Al2CS (P-4m2), cobalt atom occupying an aluminum lattice site (Co_Al), in the growth that favours it most; ML-r²SCAN with HSE06 band edges (remark: further charges may be stable); ΔEf(q = +2) with the Fermi energy at the VBM: 1.93 eV
YMg2Ge (P4/nmm); ML-r2SCAN meta-GGA; mean imaginary part of the interband dielectric function from 800 to 2500 nm: 25.7
Pb2CsBr5 (I4/mcm); ML-r²SCAN shifted to the HSE06 gap + SOC; direct absorption onset at α = 1 μm⁻¹: 3.38 eV
YVBi2 (Cmcm); ML-r²SCAN+rVV10; density of states at the Fermi level: 0.329 per eV per atom
Y8CSe3S3 (R-3m); ML-r2SCAN meta-GGA; optical reflectivity R at 450 nm: 23.4 %
LaOs2 on Si(110); ML-r²SCAN with HSE06 band edges (remark: this method failed a lab check); EF − Ev at the interface: 0.63 eV
CuSrBa2 (P4/mmm); ML-r2SCAN meta-GGA; absorption cross section per unit volume of a small sphere in water from 400 to 700 nm: 42.1 μm²/μm³
SrRa2Sb2 (P-3m1); ML-r²SCAN+rVV10 shifted to the HSE06 gap; long-wavelength birefringence: 0.083
Sn3TiBaO9 (P-6c2); ML-r2SCAN meta-GGA; largest shear component of the piezoelectric strain tensor: 1.63 pC/N
GaCu4Sc5 (P4/mmm); ML-r2SCAN meta-GGA; Debye characteristic temperature: 380 K
R-3m As(0001)/Fm-3m Li2Se(111) interface, lattice match 2; ML-r²SCAN+rVV10 with HSE06 band edges (remark: this method failed a lab check); EF − Ev at the interface: 0.78 eV
GaLa (Cmcm); ML-r2SCAN meta-GGA; smallest principal Drude plasma energy ħω_p: 2.18 eV
RuKCs2OF5 (I4mm); ML-r²SCAN shifted to the HSE06 gap; α_dir(589 nm): 0.0 per μm
I-43d Bi4Si3O12(110) on C2/m BiS2(10-1); ML-r²SCAN+rVV10; interface dipole (ID): -0.40 eV
Hf2Rh5AlB2 (P4/mbm); ML-r2SCAN meta-GGA; position of the lowest plasmon resonance: 17.6 eV
La6Cu2In (Immm); ML-r2SCAN meta-GGA; volume per atom: 30.8 A^3/atom